ErMgZn (I4/mmm) / ML-r2SCAN / R(450 nm): 55.5 %